Pu(Se2)Mg5 (Immm) | ML-r²SCAN+rVV10 | ⟨ε_2^inter⟩ (800–2500 nm) 26.8